glassy magnesium aluminum hafnium oxide (Al/(Mg+Al+Hf) = 0.37, Hf/(Mg+Al+Hf) = 0.17) by ML-r²SCAN+rVV10 (remark: a learned potential made the glass) → mass density 4.54 g/cm^3
glassy silicon calcium titanium boron oxide (Ca/(Si+Ca+Ti+B) = 0.15, Ti/(Si+Ca+Ti+B) = 0.08, B/(Si+Ca+Ti+B) = 0.07) by ML-r²SCAN+rVV10 (remark: a learned potential made the glass) → mass density 2.46 g/cm^3
glassy SiHfYON (27.22 at.% Si, 9.83 at.% Hf, 0.76 at.% Y, 36.07 at.% O and 26.12 at.% N) by ML-r²SCAN+rVV10 (remark: a learned potential made the glass) → mass density 4.65 g/cm^3
glassy titanium phosphorus lanthanum oxide (P/(Ti+P+La) = 0.16, La/(Ti+P+La) = 0.13) by ML-r²SCAN+rVV10 (remark: a learned potential made the glass) → mass density 4.04 g/cm^3
glassy Te-As (36 at.% As, balance Te) by ML-r²SCAN+rVV10 (remark: a learned potential made the glass) → mass density 5.45 g/cm^3
glassy S-Sb-La (15 at.% Sb and 11 at.% La, balance S) by ML-r²SCAN+rVV10 (remark: a learned potential made the glass) → mass density 3.54 g/cm^3
glassy Se-Sc-Sn (31 at.% Sc and 18 at.% Sn, balance Se) by ML-r²SCAN+rVV10 (remark: a learned potential made the glass) → mass density 4.77 g/cm^3
amorphous Ni87Zr13 oxide by ML-r²SCAN+rVV10 (remark: a learned potential made the glass) → mass density 5.74 g/cm^3
glassy LaAlON (22 at.% La, 20.3 at.% Al, 46.2 at.% O and 11.5 at.% N) by ML-r²SCAN+rVV10 (remark: a learned potential made the glass) → mass density 5.07 g/cm^3
glassy aluminum silicon titanium oxide (Si/(Al+Si+Ti) = 0.19, Ti/(Al+Si+Ti) = 0.18) by ML-r²SCAN+rVV10 (remark: a learned potential made the glass) → mass density 3.13 g/cm^3
glassy niobium zirconium oxide (Nb0.8Zr0.2O2.4) by ML-r²SCAN+rVV10 (remark: a learned potential made the glass) → mass density 4.45 g/cm^3
glassy AlBON (21.5 at.% Al, 21.5 at.% B, 41.6 at.% O and 15.4 at.% N) by ML-r²SCAN+rVV10 (remark: a learned potential made the glass) → mass density 2.62 g/cm^3
glassy Te-As-S-Sb (28 at.% As, 26 at.% S and 18 at.% Sb, balance Te) by ML-r²SCAN+rVV10 (remark: a learned potential made the glass) → mass density 4.80 g/cm^3
glassy tungsten niobium oxide (Nb/(W+Nb) = 0.46) by ML-r²SCAN+rVV10 (remark: a learned potential made the glass) → mass density 4.63 g/cm^3
glassy S-Te-As (23 at.% Te and 15 at.% As, balance S) by ML-r²SCAN+rVV10 (remark: a learned potential made the glass) → mass density 3.50 g/cm^3
glassy aluminum bismuth oxide (Al0.74Bi0.26O1.5) by ML-r²SCAN+rVV10 (remark: a learned potential made the glass) → mass density 5.11 g/cm^3